Calculated results with some random noise added

polar orthorhombic hafnia [Pca2₁, No. 29], Ti_{Hf}–Sc_{Hf} complex by approximate HSE06 -> binding energy (positive if they attract) (Sc_Hf(-1) + Ti_Hf(-1) → Sc_Hf–Ti_Hf(-2)) -0.1 eV
beta-gallium(III) oxide [C2/m, No. 12], Zn_{Ga}–Hf_{Ga} complex by approximate HSE06 -> binding energy (positive if they attract) (Hf_Ga(+1) + Zn_Ga(0) → Hf_Ga–Zn_Ga(+1)) -0.24 eV
zinc-blende InP [F-43m], Be on In's site next to Zn on In's site by approximate HSE06 (remark: the host may rearrange around Be_In–Zn_In(0)) -> binding energy (positive if they attract) (Fermi level at the valence band's top) 0.76 eV
ZrSiO4 [I41/amd], Pt migration by the interstitial mechanism, zircon-type, charge 0 by approximate HSE06 -> migration barrier (along [0 0 1]) 0.78 eV
wurtzite GaN [P63mc], B on Ga's site next to In on Ga's site by approximate HSE06 -> binding energy (positive if they attract) (B_Ga(0) + In_Ga(0) → B_Ga–In_Ga(0)) 0 eV
α-quartz SiO2 [P3221], P on Si's site next to a vacancy of Si by approximate HSE06 (remark: P_Si–v_Si(+1) may not be converged) -> binding energy (positive if they attract) (P_Si(+1) + v_Si(0) → P_Si–v_Si(+1)) 1.12 eV
alpha-aluminum oxide, Y_{Al}–La_{Al} complex by approximate HSE06 -> transition level below conduction band (+2/+1) 6.95 eV
zinc-blende gallium arsenide [F4̄3m, No. 216], v_{Ga}–Si_{As} complex by approximate HSE06 (remark: Si_As–v_Ga can rearrange into a lower defect; v_Ga can rearrange into a lower defect) -> binding energy (positive if they attract) (Fermi level at the conduction band's bottom) -1.39 eV
monoclinic HZO [Pc, No. 7], W_{Hf}–La_{Hf} complex, alloy in an ordered configuration by approximate HSE06 -> binding energy (positive if they attract) (La_Hf(-1) + W_Hf(+1) → La_Hf–W_Hf(0)) 0.13 eV
4H-silicon carbide, vacancy-mediated germanium diffusion on the silicon sublattice, charge state -2, unpaired electrons: 2 by approximate HSE06 -> migration barrier (within the (0 0 1) plane) 3.09 eV
diamond cubic silicon [Fd3̄m, No. 227], v_{Si}–Sn_{Si} complex by approximate HSE06 -> transition level above valence band (+1/0) -0.09 eV
TaN [P-6m2], Cu migration by the vacancy mechanism, WC-type, on Ta's site, paired with a vacancy of Ta by approximate r2SCAN (remark: 2 of the search's elastic bands or relaxations gave no result, which could hide a lower path) -> migration barrier (within the (0 0 1) plane) 2.63 eV